Surrogate-model predictions

According to ML-HSE06, a Sc–Na defect pair (Sc_Hf–Naᵢ) in polar orthorhombic hafnium oxide (space group Pca2₁, no. 29) (remark: shallow levels aren't counted) has a trap level E_t − E_v (+1/0) of 0.5 eV.